# Surrogate-model predictions

hexagonal Sn3NiPd2Zn3 (space group P-62m) by ML-r2SCAN -> width of the hyperbolic frequency range 0.000 eV
Sr2Mn(SeO3)3 (space group P-1) by ML-r2SCAN+U -> specific heat cv at 298 K 0.483 J/g·K